Approximate values: calculated results with some random noise added.

This section concerns S_Si-Sn_Si in silicon (Si), whose (+1/+2) level relative to the valence band maximum in approximate HSE06 is 0.7 eV.
The entry for the junction between β-Ga2O3 and β-AlGaO3 grown on β-Ga2O3(001) (remark: this method failed a lab check: barrier for holes) records the approximate dielectric-dependent hybrid + spin-orbit coupling valence band discontinuity ΔEv (positive if higher in β-Ga2O3) as about 0.1 eV.
With the approximate r2SCAN functional, the E_mig for 3D diffusion for interstitial Si (Si_i) diffusion in garnet YAG (doubly positive) (remark: 1 of the search's elastic bands or relaxations gave no result, which could hide a lower path; In r2SCAN a form with the displaced host atom further from the guest, or the host further rearranged, lies up to 0.4 eV below the lowest compact form) works out to 1.34 eV.
As for the junction between KNbO3 and BaxCa1−xTiO3 (x = 0.5) grown on KNbO3(001), the valence band discontinuity ΔEv (positive if higher in KNbO3) with approximate dielectric-dependent hybrid + spin-orbit coupling comes out at about -0.13 eV.
The conduction band discontinuity ΔEc (positive if higher in MoTeS) for the 2D heterostructure MoTeS/ZrS2, according to approximate r²SCAN+rVV10 with HSE06 band edges, is 0.59 eV.
For the pairing energy (energy cost of separating the pair) for O_P (q = -1) + S_P (q = +1) → (O_P-S_P) (q = 0) for O_P-S_P in gallium phosphide (GaP) (remark: the host may rearrange around O_P–S_P(0)), the approximate HSE06 value is 1.0 eV.
The hole injection barrier obtained with approximate r²SCAN+rVV10 with HSE06 band edges for 4H SiC(10-10) covered by MoSi2(001) (remark: this method failed a lab check: a barrier's change between two metals on one substrate) is 1.75 eV.
Next is interstitial Ti (Ti_i) diffusion in garnet YAG (doubly positive, unpaired electrons: 2), where approximate HSE06 puts the E_mig for 3D diffusion at 0.42 eV.
We report the approximate HSE06 (0/+1) level relative to the valence band maximum for C on Si's site next to a vacancy of Si in β-Si3N4 (P63/m) (remark: C_Si–v_Si(+1) can rearrange into a lower defect; the host may rearrange around C_Si–v_Si(+1); C_Si–v_Si can rearrange into a lower defect) as about 0.72 eV.
Estimated pairing energy (energy cost of separating the pair) for EF at midgap for Ge on Si's site next to interstitial F in diamond cubic Si (Fd-3m) (approximate HSE06): -0.04 eV.
According to approximate HSE06, the pairing energy (energy cost of separating the pair) for neutral defects for Ga on Sn's site next to Na on Sn's site in alpha-SnO (P4/nmm) equals 0.3 eV.
Question: For Be in place of Ga at the interface of InAs on GaSb(001) (1.33×10¹⁴ per cm²), what is the ΔE vs. main interface site (Ga site, GaSb atomic layer 4) in approximate r2SCAN? Answer: about 0.01 eV.
